Approximate values from a learned model for real and hypothetical materials.

With ML-r2SCAN, we obtain for Ca2MgNi16 (#160) an absorptive part of the interband relative permittivity at 1.5 eV of 26.2.
Calculations on CoNiF (#107) with ML-r2SCAN yield an absorptive part of the interband relative permittivity at 1.5 eV of 16.0.
Calculations on W3Ge7 (#63) with ML-r2SCAN yield an absorptive part of the interband relative permittivity at 1.5 eV of 19.1.
Calculations on La2Ni3Po2 (I213) with ML-r2SCAN yield an absorptive part of the interband relative permittivity at 1.5 eV of 17.6.
Calculations on CaHf2Be3 (#166) with ML-r2SCAN yield an absorptive part of the interband relative permittivity at 1.5 eV of 22.5.
With ML-r2SCAN, we obtain for Sr6LaAg2Ge13W (#99) an absorptive part of the interband relative permittivity at 1.5 eV of 21.4.
With ML-r2SCAN, we obtain for Y4ZnRu3 (#123) an absorptive part of the interband relative permittivity at 1.5 eV of 18.2.
With ML-r2SCAN, we obtain for CaSrSn6 (#12) an absorptive part of the interband relative permittivity at 1.5 eV of 35.1.
Calculations on Mg2WSi (#194) with ML-r2SCAN yield an absorptive part of the interband relative permittivity at 1.5 eV of 16.4.
With ML-r2SCAN, we obtain for YSc2Mg6 (#191) an absorptive part of the interband relative permittivity at 1.5 eV of 19.3.
Calculations on Ra4InSb4 (#137) with ML-r2SCAN+rVV10 yield an absorptive part of the interband relative permittivity at 1.5 eV of 3.35.
Calculations on Sr2Si4IrAu7 (#71) with ML-r2SCAN yield an absorptive part of the interband relative permittivity at 1.5 eV of 19.5.
Calculations on SrMnMo2Si (#123) with ML-r2SCAN yield an absorptive part of the interband relative permittivity at 1.5 eV of 21.8.
With ML-r2SCAN, we obtain for Sr2AuIn3 (#69) an absorptive part of the interband relative permittivity at 1.5 eV of 24.0.
With ML-r2SCAN, we obtain for Sc10Bi3Sb3 (#189) an absorptive part of the interband relative permittivity at 1.5 eV of 15.9.
Calculations on holmium dodecaboride (#225) with ML-r2SCAN yield an absorptive part of the interband relative permittivity at 1.5 eV of 2.32.
Calculations on Rh2Ag4SnP3 (#115) with ML-r2SCAN yield an absorptive part of the interband relative permittivity at 1.5 eV of 19.1.
With ML-r2SCAN, we obtain for LaYCu10 (#42) an absorptive part of the interband relative permittivity at 1.5 eV of 18.1.
Calculations on VMo5 (#65) with ML-r2SCAN yield an absorptive part of the interband relative permittivity at 1.5 eV of 33.8.
Calculations on Li2AlIn (#216) with ML-r2SCAN yield an absorptive part of the interband relative permittivity at 1.5 eV of 22.9.
With ML-r2SCAN, we obtain for ZrSc2NiIr2Mg3 (Amm2) an absorptive part of the interband relative permittivity at 1.5 eV of 27.1.
Calculations on Hf3Zr3CoAs2 (#189) with ML-r2SCAN yield an absorptive part of the interband relative permittivity at 1.5 eV of 27.4.
With ML-r2SCAN, we obtain for Mg2B3Ga (#25) an absorptive part of the interband relative permittivity at 1.5 eV of 9.6.
Calculations on CaRh4Si2 (Cmmm) with ML-r2SCAN yield an absorptive part of the interband relative permittivity at 1.5 eV of 29.8.
Calculations on ReTcAlB2 (#63) with ML-r2SCAN yield an absorptive part of the interband relative permittivity at 1.5 eV of 12.9.
With ML-r2SCAN, we obtain for VInNi2Ir2S4 (P-3m1) an absorptive part of the interband relative permittivity at 1.5 eV of 18.9.
Calculations on Y6Zr3In2Ga2Pd3 (#63) with ML-r2SCAN yield an absorptive part of the interband relative permittivity at 1.5 eV of 24.9.
Calculations on Sn2PtSi (P63/mmc) with ML-r2SCAN yield an absorptive part of the interband relative permittivity at 1.5 eV of 32.0.
With ML-r2SCAN, we obtain for SrLa4MgFeBi3 (#5) an absorptive part of the interband relative permittivity at 1.5 eV of 14.0.
With ML-r2SCAN, we obtain for BaPd4Mg8 (#139) an absorptive part of the interband relative permittivity at 1.5 eV of 14.7.
Calculations on Ca2Mg3Sc4Ni3N6 (Pmmm) with ML-r2SCAN yield an absorptive part of the interband relative permittivity at 1.5 eV of 8.0.
Calculations on Sc4ZnPd2Ag (#166) with ML-r2SCAN yield an absorptive part of the interband relative permittivity at 1.5 eV of 5.74.